Estimated by a model fitted to DFT

| crystal | symmetry | case | theory | binding energy evaluated at the conduction band's bottom [eV] |
|---|---|---|---|---|
| theta-Al2O3 | C2/m | B on Al's site next to In on Al's site | ML-predicted HSE06 | 0.3 |